Neural-network predictions for real and hypothetical materials (not simulated directly)

When BiInSrF6 (P-31c) is calculated with ML-r2SCAN+rVV10, the ΔE$_{f}$ with SOC is -2.81 eV per atom. When tetragonal SrZnTe$_{4}$S$_{6}$O$_{25}$ (#119) is calculated with ML-r2SCAN, the vibrational Helmholtz free energy at 100 K is 83.6 meV/atom.